Ca2Cu4Pb9O24 (C2/m) by ML-r²SCAN → formation energy from the elements -1.16 eV/atom